Surrogate-model predictions

[ML-r2SCAN+rVV10] La(111)/rock salt-structured KBr(110) (remark: this method failed a lab check: a work of adhesion's change between two substrates): interfacial work of separation = 0.54 J/m²
[ML-r2SCAN+rVV10] CaTi₂O₄(001) [Cmcm] on a NbGa₃(101) [I4/mmm] substrate: interfacial work of separation = 1.53 J/m²